Zr6Y2BaN9 (space group Pm) by ML-DFT (r2SCAN) -> K_0 201 GPa